ML-DFT (r2SCAN) predicts that CsKFe2I2O12 (C2/c) has a static permittivity of 10.5.
an ML model of a learned potential predicts that non-crystalline silicon-arsenic-tellurium-selenium (35 at.% Si, 25 at.% As, 23 at.% Te and 17 at.% Se) has a density of 3.97 g/cm³.
ML-DFT (r2SCAN) predicts that SrY2Si2O7F2 (001) (P-1) (from the bulk band edges) has an ionization energy of 6.55 eV.
ML-DFT (r2SCAN) predicts that Ta3Fe2CoC (Fd-3m) has a shear modulus of 132 GPa.